Approximate values: calculated results with some random noise added.

In this work, the barrier height for electrons going from the substrate to the film for an Ag2BaSnSe4(010) (I222)/Ag2BaGeS4(100) (I-42m) junction at the approximate r²SCAN+rVV10 with HSE06 band edges level is about -0.3 eV.
As for I-42d CuAlTe2(110) on P21/m TiS3(001), the barrier height for electrons going from the substrate to the film with approximate r²SCAN+rVV10 with HSE06 band edges comes out at about 1.34 eV.
The short answer is that the approximate r²SCAN+rVV10 with HSE06 band edges barrier height for electrons going from the substrate to the film for a La2O3(0001) (P-3m1)/ZnS(111)A (F-43m) junction is about 0.82 eV.
For a LaInO3(110) (Pnma)/GeO2(10-10) (P3_121) junction, the barrier height for electrons going from the substrate to the film at the approximate r²SCAN+rVV10 with HSE06 band edges level of theory is 0.52 eV.
For reference, the approximate r²SCAN+rVV10 with HSE06 band edges barrier height for electrons going from the substrate to the film for a Ba2ZnO3(001) (C2/c)/CuScO2(11-20) (P6_3/mmc) junction is about -0.5 eV.
For the barrier height for electrons going from the substrate to the film of a BaGeF6(11-20) (R-3m)/Ge2Sb2Te5(0001) (P-3m1) junction, approximate r²SCAN+rVV10 with HSE06 band edges yields 2.03 eV.
We report the approximate r²SCAN+rVV10 with HSE06 band edges barrier height for electrons going from the substrate to the film for I-42d ZnSnSb2(100) on P-4m2 AlGaAs2(001) [zincblende (100)] as -0.3 eV.
System: a BaTe2(100) (I4/mcm)/AlSb(111)B (F-43m) junction; functional: approximate r²SCAN+rVV10 with HSE06 band edges; barrier height for electrons going from the substrate to the film: -0.39 eV.
Result for a Ca3PN(110) (Pm-3m)/CdS(110) (F-43m) junction, approximate r²SCAN+rVV10 with HSE06 band edges level, barrier height for electrons going from the substrate to the film: 1.5 eV.
Here the barrier height for electrons going from the substrate to the film for Pnnm FeP2(010) on P63/mmc GaSe(0001) is given by approximate r²SCAN+rVV10 with HSE06 band edges as -1.25 eV.
For reference, the approximate r²SCAN+rVV10 with HSE06 band edges barrier height for electrons going from the substrate to the film for a Cu2CdSnTe4(101) (I-42m)/RbBr(110) (Fm-3m) junction is -1.44 eV.
The barrier height for electrons going from the substrate to the film that approximate r²SCAN+rVV10 with HSE06 band edges assigns to I-42d MgGeP2(001) on Fdd2 Sr3As4(110) is about 0.81 eV.
For an AgScSe2(10-10) (P-3m1)/SrIn2O4(100) (Pnma) junction, approximate r²SCAN+rVV10 with HSE06 band edges gives the barrier height for electrons going from the substrate to the film as -0.22 eV.
The approximate r²SCAN+rVV10 with HSE06 band edges value of the barrier height for electrons going from the substrate to the film for P-3m1 Ba5Ta4O15(0001) on Fm-3m LaP(100) is about 0.83 eV.
Evaluating the barrier height for electrons going from the substrate to the film for a BaNiO3(10-10) (P6_3/mmc)/NaBiO3(0001) (R-3) junction with approximate r²SCAN+rVV10 with HSE06 band edges gives 2.12 eV.
Approximate r²SCAN+rVV10 with HSE06 band edges barrier height for electrons going from the substrate to the film for a BeS(100) (F-43m)/OsSb2(101) (Pnnm) junction: about 2.58 eV.
